The following values are all machine-learning estimates of the named functional's results, rather than calculations or measurements. Some random noise has been added.

Question: For a pair made of Sb incorporated on the La sublattice and a Sc interstitial in hexagonal La2O3, what is the association energy (isolated defects minus complex) for neutral defects in estimated HSE06? Answer: 1.8 eV.
The estimated r2SCAN value of the minimum segregation energy (interface minus semiconductor interior, at the most favourable site) for substitutional Sn on the Ge site in the interfacial region of ZrSi2/Ge(100) (remark: an idealized interface) is -0.2 eV.
The estimated r2SCAN prediction for the segregation energy (negative when the best interface site is more stable than a site inside the semiconductor) of substitutional Ga at the junction of Pt7Cu and Si(110) (remark: an idealized interface) is -0.9 eV.
System: the interface between Hf(0001) and LiCl(001) containing N at an areal density of 4.7 nm^-2 (remark: not checked against measurements); functional: estimated r2SCAN; interfacial work of separation (both surfaces relaxed, impurity retained by the one that binds it more strongly): 0.64 J/m2.
If estimated HSE06 is used for Ba on Ge's site next to interstitial Mo in diamond-cubic Ge (Fd-3m), the resulting binding energy (positive if they attract) (between neutral defects) is 2.43 eV.
The estimated r2SCAN result for the segregation energy per dopant atom of the Cu_i defect at the junction of MoNi3 and Ge(111) (remark: an idealized interface) is about -1.4 eV.
Estimated r2SCAN | the Pt7Cu/SiGe(110) interface with the Bi_Si substitutional defect (remark: an idealized interface) | energy of segregation (dopant at the optimal interface site minus dopant in the semiconductor) | -1.0 eV
For selenium replacing oxygen next to tellurium replacing oxygen in rutile TiO$_2$, we find the estimated HSE06 pair binding energy (energy cost of separating the pair) for neutral pair from neutral constituents to be 1.05 eV.
For reference, the estimated r2SCAN bulk-to-interface segregation energy for an interstitial Cr atom sitting between the Au film and the Si(100) surface (remark: an idealized interface) is about -0.5 eV.
System: Ga substituting for Ge where Ni2Si (Co2Si type) meets Ge(111) (remark: an idealized interface); functional: estimated r2SCAN; dopant segregation energy (positive if the dopant prefers the semiconductor interior to every interface site): about -0.77 eV.
Turning to In_Si-Mn_Si in diamond cubic Si (Fd3̄m, #227), the estimated HSE06 E_bind (neutral defects, positive = bound) amounts to 0.2 eV.
The estimated HSE06 pairing energy (> 0 is attractive) for neutral pair from neutral constituents for Pd on Si's site next to Sb on Si's site in zinc-blende SiGe (F-43m, an ordered alloy) is about 1.56 eV.
